Estimated by a model fitted to DFT

[surrogate r²SCAN+rVV10] cubic Ni(100) on top of tetragonal FePt(001): work of separation = 4.45 J/m²
[surrogate r²SCAN+rVV10] P63/mmc Zn(0001) on I-42m Ag2ZnSnS4(001) (remark: this method failed a lab check: work of separation): work of separation = 0.84 J/m²
[surrogate r²SCAN+rVV10] cubic HoMg(110) on top of cubic GaSb(110) (remark: this method failed a lab check: work of separation): work of separation = 1.87 J/m²
[surrogate r²SCAN+rVV10] Al(111)/NiSi2(110) interface (remark: this method has passed no lab check, and failed one on pairs that react): work of separation = 2.02 J/m²
[surrogate r²SCAN+rVV10] orthorhombic Ru5Si3(010) on top of tetragonal Gd2BiO2(001): work of separation = 3.25 J/m²
[surrogate r²SCAN+rVV10] rhombohedral CaSnO3(01-12) on top of cubic GaAs(110): work of separation = 0.99 J/m²
[surrogate r²SCAN+rVV10] orthorhombic Pt3Ge2(100) on top of hexagonal Ru7B3(10-10): work of separation = 3.65 J/m²
[surrogate r²SCAN+rVV10] cubic AlP(100) on top of tetragonal Cu2ZnGeS4(001): work of separation = 2.17 J/m²
[surrogate r²SCAN+rVV10] cubic SrHg(110) on top of cubic Co3O4(110) (remark: this method failed a lab check: work of separation): work of separation = 3.15 J/m²
[surrogate r²SCAN+rVV10] hexagonal LiPd(10-10) on top of orthorhombic Ca2SiO4(100) (remark: this method failed a lab check: work of separation): work of separation = 1.32 J/m²
[surrogate r²SCAN+rVV10] Im-3m Na(110) on Fddd SrN6(001) (remark: this method failed a lab check: work of separation): work of separation = 0.44 J/m²
[surrogate r²SCAN+rVV10] Pm-3m AuZn(100) on P63/mmc Lu(10-11): work of separation = 3.71 J/m²
[surrogate r²SCAN+rVV10] cubic MgPd(110) on top of trigonal SrMg2N2(0001) (remark: this method failed a lab check: work of separation): work of separation = 1.33 J/m²
[surrogate r²SCAN+rVV10] tetragonal V3B2(201) on top of tetragonal AlGaAs2(100) [zincblende (110)] (remark: this method failed a lab check: work of separation): work of separation = 2.5 J/m²
[surrogate r²SCAN+rVV10] Pnnm CuSe2(010) on P4/mmm TiAl(001): work of separation = 4.28 J/m²
[surrogate r²SCAN+rVV10] Al(001) on HfGeO4(001) (scheelite structure) (remark: this method failed a lab check: a work of adhesion's change between two substrates): work of separation = 1.53 J/m²
[surrogate r²SCAN+rVV10] tetragonal BaSe3(100) on top of rhombohedral Sb2TeSe2(0001): work of separation = 0.32 J/m²
[surrogate r²SCAN+rVV10] hexagonal WN(10-10) on top of rhombohedral PtTe(0001): work of separation = 0.58 J/m²
[surrogate r²SCAN+rVV10] I4/mcm CoSn2(100) on P6/mmm AlB2(0001): work of separation = 1.43 J/m²
[surrogate r²SCAN+rVV10] Zn(0001)/SnO2(101) interface (remark: this method failed a lab check: a work of adhesion's change between two substrates): work of separation = 1.35 J/m²
[surrogate r²SCAN+rVV10] Au(111)/NbO(110) interface (remark: this method has passed no lab check, and failed one on pairs that react): work of separation = 2.5 J/m²
[surrogate r²SCAN+rVV10] Cmcm ZrSi(001) on C2/m TaSb2(20-1): work of separation = 1.82 J/m²
[surrogate r²SCAN+rVV10] TiSi2(010) (Fddd) on top of hexagonal MnSb(10-10): work of separation = 1.88 J/m²
[surrogate r²SCAN+rVV10] hexagonal Ta3AlC2(0001) on top of cubic ZrB12(100): work of separation = 4.93 J/m²
[surrogate r²SCAN+rVV10] Ir(001)/β-silicon nitride-type Si3N4(0001) interface (remark: this method failed its lab check): work of separation = 2.8 J/m²
[surrogate r²SCAN+rVV10] trigonal IrGe4(0001) on top of hexagonal NiAs(10-11): work of separation = 2.22 J/m²
[surrogate r²SCAN+rVV10] orthorhombic Rb2P3(111) on top of cubic PtAs2(100): work of separation = 0.75 J/m²
[surrogate r²SCAN+rVV10] orthorhombic Ni2Si(100) on top of tetragonal Ta2Ni(110): work of separation = 5.05 J/m²
[surrogate r²SCAN+rVV10] Pm-3m BaMoO3(100) on Pm-3m ErMg(100): work of separation = 3.46 J/m²
[surrogate r²SCAN+rVV10] hexagonal BeO(11-20) on top of cubic LiF(100): work of separation = 0.38 J/m²
[surrogate r²SCAN+rVV10] Pm-3m ZrRh3(111) on R-3 La4Ti3O12(01-12) (remark: this method failed a lab check: work of separation): work of separation = 1.96 J/m²
[surrogate r²SCAN+rVV10] hexagonal WN(0001) on top of cubic NdZn(111): work of separation = 3.97 J/m²